Estimates, from a fitted model

ML-estimated formation enthalpy [eV/at.]:
GaSe0.874S0.046 = -0.87
AlFO = -3.73
LaAl0.3Ni4.7 = -0.29
SbSe0.1O1.9 = -1.50
Si0.64Ge0.36 = -0.05
TbOBr = -3.27
AuRh = 0.12
LiErH4 = -0.57